Formula	Space group	Functional	Plasma frequency [eV]
ScY2Si2	P4/mbm	ML-r²SCAN	2.4
ZnRuCa6	P4/mmm	ML-r²SCAN	3.1
RhNiAl5	P4/mmm	ML-r²SCAN	5.8
Cr8In3Cu3Ni4As6	P3m1	ML-r²SCAN	1.9